Surrogate-model predictions

Compound; Symmetry; System; Theory; Migration barrier [eV]
HfO2; P21/c; Ba migration by the vacancy mechanism, monoclinic, on Hf's site, paired with a vacancy of Hf, charge -6; ML-predicted HSE06; 3.16
Al2O3; R-3c; As migration by the vacancy mechanism, corundum, on Al's site, paired with a vacancy of Al, charge -1; ML-estimated r2SCAN; 2.55
WSe₂ (tungsten diselenide); P6₃/mmc, hexagonal; interstitial B diffusion, bulk 2H, 1- charge state; ML-estimated r2SCAN; 1.25
SiC (silicon carbide); F-43m, cubic; vacancy-mediated O diffusion on the Si sublattice, 3C, 2- charge state; ML-estimated r2SCAN; 5.92
BeO (beryllium oxide); P6₃mc, hexagonal; vacancy-mediated Te diffusion on the O sublattice, wurtzite, 2+ charge state; ML-predicted r2SCAN; 3.61
GaP; F-43m; Au migration by the interstitial mechanism, zinc-blende, charge +1; ML-r2SCAN; 0.55
Y3Al5O12; Ia-3d; Sb migration by the interstitial mechanism, garnet, charge +3; estimated r2SCAN; 1.47
NiSi (nickel monosilicide); Pnma, orthorhombic; vacancy-mediated K diffusion on the Si sublattice, orthorhombic; estimated r2SCAN; 2.14